Estimates, from a fitted model

Columns: ML-estimated lattice constant a [nm]; ML-estimated thermal conductivity [W/(m K)]; ML-estimated θ_D [kelvin]
TiGaBiPbO6 (space group P4mm) = 0.410 1.62 313
Ce3HfO8 (space group Fm-3m) = 0.541 6.2 439
CaCu3Si4O12 (space group Im-3) = 0.81 4.77 770
Cu3PbO (space group Pm-3m) = 0.435 10.3 201
KSrSb (space group P-62m) = 0.85 1.35 207
Hf9Mo4Pt0.06Ni0.94O0.84 (space group P63/mmc) = 0.86 6.8 246
Lu0.37Nd0.63VO4 (space group I41/amd) = 0.73 6.6 394
KRu2As2 (space group I4/mmm) = 0.409 12.4 225
TbNi4Au (space group F-43m) = 0.624 21.8 325
Hf9Mg2Tb (space group P63/mmc) = 0.66 11.8 238
NiAs6Os (space group Im-3) = 0.83 4.46 328
Ta2.56Ti0.44Al0.81C2 (space group P63/mmc) = 0.313 11.9 470
SmAu5Ag (space group I4/mmm) = 0.596 30.8 180
Sc2BeIr5Si2 (space group P4/mbm) = 0.91 18.4 366
LaSbPd2 (space group Fm-3m) = 0.68 9.9 187
CMo0.04Nb0.632Ru0.17Ta0.158 (space group Fm-3m) = 0.450 16.0 600